These calculated values have been blurred a little, so none is exact

Crystal, System, Method, Remark, Association energy for v_Al(-2) + H_i(+1) → v_Al–H_i(-1) [eV]
corundum (Al2O3), 1NN complex of one H atom in an interstitial position with the Al vacancy, approximate HSE06, v_Al can rearrange into a lower defect, 2.35